K3PuF6 (space group P21/c) was studied in ML-r2SCAN+U, where its distance to the next conduction band of its spin equals 0.0 eV.
Na4CoRh3S8 (space group R-3m) was studied in ML-r2SCAN, where its distance to the next conduction band of its spin equals 0.1 eV.
MnAl₂₁Tl₉Ir₂S₄₀ (space group C2/m, No. 12) was studied in ML-r2SCAN, where its distance to the next conduction band of its spin equals 0.1 eV.
Within ML-r2SCAN, CuAs₄O₁₁ (space group P1̄, No. 2) is found to have a distance to the next conduction band of its spin of 1.1 eV.
Cs₂OsCl₆ (space group Fm3̄m, No. 225) was studied in ML-r2SCAN+rVV10, where its distance to the next conduction band of its spin equals 0.0 eV.
Mg₂NiF₆ (space group R3, No. 146) was studied in ML-r2SCAN+U, where its distance to the next conduction band of its spin equals 0.0 eV.
Na₆Mn₃Bi₂SbO₁₈ (space group P1, No. 1) was studied in ML-r2SCAN+U, where its distance to the next conduction band of its spin equals 0.4 eV.
Within ML-r2SCAN, Na₄CeRh₃S₈ (space group R3̄m, No. 166) is found to have a distance to the next conduction band of its spin of 0.1 eV.